Properties predicted by machine learning (not simulated directly).

Q: What does ML-r²SCAN+rVV10 give for CoSi2 (110)/ML SnSe?
A: The work per unit area to rigidly separate the interface is 1.60 J m⁻².

Task: estimate the ML-r²SCAN+rVV10 result for HfSiS/ML MoSSe (Se side down).
Answer: work per unit area to rigidly separate the interface 0.30 J m⁻²

Q: What does ML-r²SCAN+rVV10 give for Pt3Sn (111)/ML phosphorene?
A: The work per unit area to rigidly separate the interface is 2.09 J m⁻².

Task: estimate the ML-r²SCAN+rVV10 result for HfTe2/ML MoSi2N4.
Answer: work per unit area to rigidly separate the interface 0.27 J m⁻²

Task: estimate the ML-r²SCAN+rVV10 result for Sb (01-12)/ML PtTe2.
Answer: work per unit area to rigidly separate the interface 0.41 J m⁻²

Task: estimate the ML-r²SCAN+rVV10 result for TiS2/ML WSSe (S side down).
Answer: work per unit area to rigidly separate the interface 0.29 J m⁻²

Task: estimate the ML-r²SCAN+rVV10 result for TaC (100)/ML WS2.
Answer: work per unit area to rigidly separate the interface 0.65 J m⁻²

Task: estimate the ML-r²SCAN+rVV10 result for Pd (111)/ML antimonene.
Answer: work per unit area to rigidly separate the interface 2.09 J m⁻²

Q: What does ML-r²SCAN+rVV10 give for monolayer BiOI on As(0001)?
A: The work per unit area to rigidly separate the interface is 0.23 J m⁻².

Q: What does ML-r²SCAN+rVV10 give for monolayer PdSe2 on Pt(111)?
A: The work per unit area to rigidly separate the interface is 1.78 J m⁻².

Task: estimate the ML-r²SCAN+rVV10 result for monolayer GeS on Ti2CCl2.
Answer: work per unit area to rigidly separate the interface 0.25 J m⁻²

Task: estimate the ML-r²SCAN+rVV10 result for Nb2CS2/ML SnSe.
Answer: work per unit area to rigidly separate the interface 0.43 J m⁻²

Q: What does ML-r²SCAN+rVV10 give for Os (10-10)/ML α-In2Se3 (tetrahedral In down)?
A: The work per unit area to rigidly separate the interface is 4.05 J m⁻².

Q: What does ML-r²SCAN+rVV10 give for monolayer MoTe2 on ZrTe2?
A: The work per unit area to rigidly separate the interface is 0.27 J m⁻².

Task: estimate the ML-r²SCAN+rVV10 result for Pd (100)/ML MoTe2.
Answer: work per unit area to rigidly separate the interface 1.71 J m⁻²

Task: estimate the ML-r²SCAN+rVV10 result for NbN (100)/ML MoSSe (Se side down).
Answer: work per unit area to rigidly separate the interface 0.95 J m⁻²